# ML estimates (not calculations)

VIr<sub>3</sub>/GaN(0001) stack; ML-r²SCAN; interface energy: 1.9 J/m²
Rh<sub>4</sub>Ga<sub>6</sub>In<sub>2</sub>ZnCa<sub>3</sub> (P1), (112) surface plane; ML-r²SCAN; E<sub>vac</sub> − E<sub>F</sub>: 3.9 eV
Pt<sub>8</sub>Ag<sub>8</sub>GaAl (I-4m2); ML-r²SCAN; predicted band-gap energy: 0.0 eV
CoMg<sub>2</sub>V (Fm-3m); ML-r²SCAN; predicted band-gap energy: 0.0 eV
PbSnO<sub>3</sub>–Sr<sub>x</sub>Pb<sub>1−x</sub>SnO<sub>3</sub> (x = 0.5) heterointerface, pseudomorphic on YInO<sub>3</sub>(001); an ML model of a dielectric-dependent hybrid + spin-orbit coupling (remark: this method failed a lab check); CBM of the second layer relative to the first layer: 0.2 eV
SrCa6Nd6Mn3Ni2O24 (P-1); ML-r²SCAN; average electron effective mass: 2.0 m0
Au<sub>3</sub>ReCu<sub>4</sub>Sc<sub>3</sub>CaO<sub>13</sub> (Im-3); ML-r²SCAN; predicted band-gap energy: 0.0 eV
interface between W(110) and C(001) (diamond type); ML-r2SCAN+rVV10 with HSE06 band edges; Schottky barrier height for electrons: 4.2 eV